Surrogate-model predictions for possibly hypothetical materials (not calculations):

Compound  Space group  Functional  Mean sound velocity v_m [km/s]
hexagonal calcium vanadium germanide (CaV6Ge6)  P6/mmm, #191  ML-r2SCAN  4.38
KAsF6  R-3  ML-r2SCAN  2.00
triclinic lead nickel sulfide (Pb15NiS48)  P1, #1  ML-r2SCAN+rVV10  1.66
orthorhombic titanium vanadium chromium silicide (Ti2VCrSi4)  Ama2, #40  ML-r2SCAN  5.53